# Values estimated by a neural network for materials that may not exist (not calculations)

Calculations on Sr4PSn8 (Pmm2) with ML-DFT-r2SCAN yield a resistivity scaling figure of merit ρλ for the best axis of 15.5 ×10⁻¹⁶ Ω m². Calculations on Y6TeSb (P4/mmm) with ML-DFT-r2SCAN yield a resistivity scaling figure of merit ρλ for the best axis of 18.4 ×10⁻¹⁶ Ω m². Calculations on Co3AuFe4 (P4/mmm) with ML-DFT-r2SCAN yield a resistivity scaling figure of merit ρλ for the best axis of 9.4 ×10⁻¹⁶ Ω m². With ML-DFT-r2SCAN, we obtain for Ru5Nb2YB2 (Cmmm) a resistivity scaling figure of merit ρλ for the best axis of 14.8 ×10⁻¹⁶ Ω m². Calculations on YFeMnGa2 (I-4m2) with ML-DFT-r2SCAN yield a resistivity scaling figure of merit ρλ for the best axis of 23.1 ×10⁻¹⁶ Ω m². Calculations on ZrFeN4Al2 (P4/mmm) with ML-DFT-r2SCAN yield a resistivity scaling figure of merit ρλ for the best axis of 31.4 ×10⁻¹⁶ Ω m². With ML-DFT-r2SCAN, we obtain for Al5Cr3 (I4/mmm) a resistivity scaling figure of merit ρλ for the best axis of 17.6 ×10⁻¹⁶ Ω m². Calculations on AlCo2Mn4Si (P-3) with ML-DFT-r2SCAN yield a resistivity scaling figure of merit ρλ for the best axis of 22.5 ×10⁻¹⁶ Ω m². With ML-r²SCAN+rVV10, we obtain for Zn2Y5P2 (Cmce) a resistivity scaling figure of merit ρλ for the best axis of 26.5 ×10⁻¹⁶ Ω m². Calculations on Pt5CaSi2 (Immm) with ML-DFT-r2SCAN yield a resistivity scaling figure of merit ρλ for the best axis of 13.9 ×10⁻¹⁶ Ω m². Calculations on Sr4Al6Ga6SiAg (Cmcm) with ML-DFT-r2SCAN yield a resistivity scaling figure of merit ρλ for the best axis of 22.0 ×10⁻¹⁶ Ω m². With ML-DFT-r2SCAN, we obtain for Bi2Rh3As (Cmc21) a resistivity scaling figure of merit ρλ for the best axis of 21.7 ×10⁻¹⁶ Ω m². With ML-DFT-r2SCAN, we obtain for Ir3Sn3InBa4 (Cm) a resistivity scaling figure of merit ρλ for the best axis of 22.2 ×10⁻¹⁶ Ω m². With ML-DFT-r2SCAN, we obtain for Pt2Au (Cmcm) a resistivity scaling figure of merit ρλ for the best axis of 7.1 ×10⁻¹⁶ Ω m². With ML-DFT-r2SCAN, we obtain for Fe5Si (C2/m) a resistivity scaling figure of merit ρλ for the best axis of 10.1 ×10⁻¹⁶ Ω m². Calculations on CaLaIn2Ga2Ag4 (P422) with ML-DFT-r2SCAN yield a resistivity scaling figure of merit ρλ for the best axis of 14.8 ×10⁻¹⁶ Ω m².